Surrogate-model predictions

## ZrO2 [P21/c], I migration by the vacancy mechanism, monoclinic, on O's site, paired with a vacancy of O, charge +1
estimated r2SCAN results
migration barrier: 2.95 eV

## GaAs [No. 216], Crᵢ migration, zinc-blende, doubly positive
estimated r2SCAN results
migration barrier: 0.71 eV

## Sc₂O₃ [No. 206], migration of the Te_O–Vac_O pair, bixbyite, doubly positive
estimated r2SCAN results
migration barrier: 2.49 eV

## SiO₂ [No. 154], Sbᵢ migration, α-quartz, net charge 0
ML-r2SCAN results
migration barrier: 0.7 eV

## SiC [No. 216], Niᵢ migration, 3C, singly positive
ML-estimated r2SCAN results
migration barrier: 1.85 eV

## CaF₂ [No. 225], Brᵢ migration, fluorite-type, singly negative
surrogate HSE06 results
migration barrier: 0.74 eV

## CoSi2 [Fm-3m], Ca migration by the vacancy mechanism, fluorite-type, on Si's site, paired with a vacancy of Si
ML-predicted r2SCAN results
migration barrier: 2.21 eV

## MoS₂ [No. 194], Pᵢ migration, bulk 2H, singly negative
ML-estimated HSE06 results
migration barrier: 1.05 eV

## BN [F-43m], Ge migration by the interstitial mechanism, zinc-blende, charge -2
ML-estimated HSE06 results
migration barrier: 2.4 eV

## GaSb [No. 216], migration of the Na_Ga–Vac_Ga pair, zinc-blende, singly negative
ML-estimated r2SCAN results
migration barrier: 1.87 eV

## GeO₂ [No. 152], Sbᵢ migration, α-quartz, singly negative
ML-estimated HSE06 results
migration barrier: 1.11 eV

## InP [F-43m], Pt migration by the interstitial mechanism, zinc-blende, charge +2
ML-predicted r2SCAN results
migration barrier: 1.12 eV

## Si [No. 227], Nbᵢ migration, diamond-cubic, singly positive
ML-estimated HSE06 results
migration barrier: 2.06 eV

## Al₂O₃ [No. 167], migration of the P_O–Vac_O pair, corundum, triply positive
surrogate r2SCAN results
migration barrier: 2.45 eV

## LiTaO3 [R3c], Ge migration by the interstitial mechanism, rhombohedral, charge +2
ML-predicted r2SCAN results
migration barrier: 1.59 eV

## MgO [Fm-3m], Cl migration by the interstitial mechanism, rock-salt, charge +1
ML-r2SCAN results
migration barrier: 1.38 eV

## ZnS [F-43m], W migration by the interstitial mechanism, zinc-blende, charge +2
estimated r2SCAN results
migration barrier: 1.16 eV

## ZnSe [No. 216], Snᵢ migration, zinc-blende, doubly positive
ML-HSE06 results
migration barrier: 1.04 eV

## TiO₂ [No. 141], Fᵢ migration, anatase, singly negative
ML-r2SCAN results
migration barrier: 0.53 eV

## HfO₂ [No. 14], Crᵢ migration, monoclinic, singly positive
ML-predicted r2SCAN results
migration barrier: 2.94 eV

## AlN [No. 186], migration of the Ta_Al–Vac_Al pair, wurtzite, singly negative
ML-predicted r2SCAN results
migration barrier: 2.93 eV

## SnO [No. 129], Mnᵢ migration, tetragonal, doubly positive
ML-estimated HSE06 results
migration barrier: 0.59 eV

## WS₂ [No. 194], Crᵢ migration, bulk 2H, triply positive
estimated r2SCAN results
migration barrier: 1.29 eV

## Y₃Al₅O₁₂ [No. 230], Coᵢ migration, garnet, singly positive
surrogate r2SCAN results
migration barrier: 0.64 eV